# Estimates from a network trained on simulations for real and hypothetical materials (not first-principles results)

PbHf₀.₇₅Sn₀.₂₅O₃–Sr₀.₅Ca₀.₅HfO₃ heterointerface (substrate: SrSnO₃(001)) by an ML model of a dielectric-dependent hybrid+SOC (remark: this method failed a lab check) => VBO (first layer − the second layer) 1.14 eV
amorphous Zr89Al6Ti5 oxide by ML-r2SCAN+rVV10 (remark: a learned potential made the glass) => Young modulus 140 GPa
MgTiGe₃O₉ (P-1) by ML-DFT (r2SCAN) => electron effective mass 2.55 m_e
Ti₄Fe₆Ir₄PdPt (P3m1) by ML-r2SCAN, quasi-harmonic to first order => r2SCAN-calculated average linear thermal expansivity at room temperature 8.3 10⁻⁶/K
TiPt3 on AlSb(110) by ML-r2SCAN with HSE06 band edges (remark: this method failed a lab check) => Schottky barrier to the conduction band 1.01 eV
ZnPdF₆ (0001) [R-3] covered by Cs₂PaF₇ (001) [C2/c] by ML-r2SCAN+rVV10 with HSE06 band edges => VBO (film − the substrate) 1.01 eV
RuAsS (P2₁) by ML-r2SCAN+rVV10 => average LTC at room temperature excluding isotope scattering, from r2SCAN Boltzmann transport calculations 31.3 W/(m K)
Rb₂GeO₃ (P2₁/c), (010) surface by ML-r2SCAN+rVV10 => surface energy 0.44 J m⁻²
Ga deposited on c-BN (001) by ML-r2SCAN with HSE06 band edges (remark: this method failed a lab check) => Schottky barrier to the conduction band 3.12 eV
Ni₃Ru on an a-Al₂O₃ substrate, with 7 O/nm² at the interface by ML-DFT (r2SCAN) (remark: a learned potential made the glass; this method failed a lab check) => effective metal work function 5.96 eV
In0.125Al0.875As/In0.4375Ga0.5625P on GaAs(001) by ML-HSE06+SOC (remark: this method failed a lab check) => VBO (first layer − the second layer) 0.06 eV
Ta₂Ni (110) [I4/mcm] on top of BaWO₄ (001) [I4₁/a] by ML-r2SCAN+rVV10 (remark: this method failed a lab check) => work of separation (WoS) 2.04 J m⁻²